## a-SiO₂/(Be,Mg)Ox/a-HfO₂ (Be:Mg = 75:25 in the interlayer)
ML-r2SCAN results
remark: a learned potential made the glass; this method failed a lab check; the HfO2 is largely crystalline
threshold shift: -0.03 V

## a-SiO₂/(Pr,Na)Ox/a-HfO₂ (Pr:Na = 75:25 in the interlayer)
ML-r2SCAN results
remark: a learned potential made the glass; this method failed a lab check; the HfO2 is largely crystalline
threshold shift: -0.95 V

## a-SiO₂/(B,Ra)Ox/a-HfO₂ (B:Ra = 50:50 in the interlayer)
ML-r2SCAN results
remark: a learned potential made the glass; this method failed a lab check; the HfO2 is largely crystalline
threshold shift: -0.93 V

## a-SiO₂/(Ta,Ag)Ox/a-HfO₂ (Ta:Ag = 75:25 in the interlayer)
ML-r2SCAN results
remark: a learned potential made the glass; this method failed a lab check; the HfO2 is largely crystalline
threshold shift: -0.50 V

## a-SiO₂/(Ti,W)Ox/a-HfO₂ (Ti:W = 75:25 in the interlayer)
ML-r2SCAN results
remark: a learned potential made the glass; this method failed a lab check; the HfO2 is largely crystalline
threshold shift: -0.15 V

## amorphous SiO2/HfO2 with an oxide layer of 75% Li and 25% Sm
ML-r2SCAN results
remark: a learned potential made the glass; this method failed a lab check; the HfO2 is largely crystalline
threshold shift: -0.78 V

## a-SiO₂/(Lu,Sm)Ox/a-HfO₂ (Lu:Sm = 75:25 in the interlayer)
ML-r2SCAN results
remark: a learned potential made the glass; this method failed a lab check; the HfO2 is largely crystalline
threshold shift: -0.30 V

## a-SiO₂/(Ba,W)Ox/a-HfO₂ (Ba:W = 50:50 in the interlayer)
ML-r2SCAN results
remark: a learned potential made the glass; this method failed a lab check; the HfO2 is largely crystalline
threshold shift: -0.82 V

## a-SiO₂/(Nb,Sc)Ox/a-HfO₂ (Nb:Sc = 75:25 in the interlayer)
ML-r2SCAN results
remark: a learned potential made the glass; this method failed a lab check; the HfO2 is largely crystalline
threshold shift: -0.14 V

## a-SiO₂/(Pb,Zr)Ox/a-HfO₂ (Pb:Zr = 50:50 in the interlayer)
ML-r2SCAN results
remark: a learned potential made the glass; this method failed a lab check; the HfO2 is largely crystalline
threshold shift: -0.53 V

## amorphous SiO2/HfO2 with an oxide layer of 75% Al and 25% Ta
ML-r2SCAN results
remark: a learned potential made the glass; this method failed a lab check; the HfO2 is largely crystalline
threshold shift: 0.15 V

## amorphous SiO2/HfO2 with an oxide layer of 50% Dy and 50% Ti
ML-r2SCAN results
remark: a learned potential made the glass; this method failed a lab check; the HfO2 is largely crystalline
threshold shift: -0.19 V

## a-SiO₂/(Dy,U)Ox/a-HfO₂ (Dy:U = 75:25 in the interlayer)
ML-r2SCAN results
remark: a learned potential made the glass; this method failed a lab check; the HfO2 is largely crystalline
threshold shift: -0.26 V

## a-SiO₂/(Ba,Yb)Ox/a-HfO₂ (Ba:Yb = 50:50 in the interlayer)
ML-r2SCAN results
remark: a learned potential made the glass; this method failed a lab check; the HfO2 is largely crystalline
threshold shift: -0.92 V

## a-SiO₂/(Ce,Sn)Ox/a-HfO₂ (Ce:Sn = 50:50 in the interlayer)
ML-r2SCAN results
remark: a learned potential made the glass; this method failed a lab check; the HfO2 is largely crystalline
threshold shift: -0.31 V

## a-SiO₂/(Nd,Ac)Ox/a-HfO₂ (Nd:Ac = 75:25 in the interlayer)
ML-r2SCAN results
remark: a learned potential made the glass; this method failed a lab check; the HfO2 is largely crystalline
threshold shift: -0.59 V